Estimates, from a fitted model

For each compound: ML-estimated volume per atom [Å³]; ML-estimated bulk modulus [GPa]; ML-estimated formation enthalpy per atom [eV/atom]; ML-estimated total thermal conductivity [W/mK]
Gd2As4SeO14: 14.1 78 -2.0 2.52
W2ZnHfBa3O12: 13.9 112 -2.9 1.30
CaScAgAs2: 21 63 -1.1 2.00
PrH2SFO5: 11.3 63 -2.3 1.37
WCuCa2O6: 11.6 141 -2.5 2.50
TmPrS3: 23 80 -2.4 1.41
GaP2O4: 13.9 34.5 -2.1 4.11
K3SnH2SeO5F5: 14.7 26.6 -2.0 1.03
Ga2Al3Sm: 19.5 75 -0.42 21.1
Te4WAu3: 28 29.5 -0.04 1.20
Ta3.8Nb0.2SiTe4: 25 44.0 -0.45 1.28
Na2ZnGe2O6: 13.6 60 -2.0 3.14
K2Cu2Te1.8S1.2O12: 13.7 58 -1.5 2.31
Nb2AsFeO6: 12.2 136 -2.3 2.26
Fe2GaH6TeCl3: 16.3 16.1 -0.51 1.62
F11Hf2KPd: 15.4 33.5 -3.4 1.73
Sn5Dy4P2S20: 23 36.2 -1.0 1.00
Fm-3m GeV0.36Fe2.64: 12.1 168 -0.14 7.1
BrC5N5O3: 14.9 9.0 0.14 2.40
DyIrIn: 21 117 -0.71 13.3
RuEu2NaO6: 12.7 113 -2.5 2.77
Ag20Cs3Te13: 27 36.0 -0.31 0.181
ZrBaCl6: 28 20.4 -2.4 0.90
YCoSe3: 21 65 -1.2 1.63